Output of a DFT surrogate for real and hypothetical materials (not calculations)

ML-r2SCAN run on ordered TiGe₀.₁₂₅Si₀.₈₇₅ [P1̄, #2], pair of Ge_Si and Si_Ge antisite defects, charge: 0 finished: energy to exchange two nearby atoms = -0.02 eV
an ML model of an optimally tuned hybrid with spin-orbit coupling run on AlZn₂AgS₄ [I4̄2m, #121] finished: estimated band gap = 3.67 eV
ML-HSE06 on a learned potential's paths run on Mg₂HgO₃ [R3̄m, #166], diffusion of interstitial Mg, ion charge: 2, path: the easiest finished: migration barrier = 0.93 eV
ML-r2SCAN run on ZnLiKS₂ [I4̄m2, #119], (100) surface plane finished: ionization potential = 5.21 eV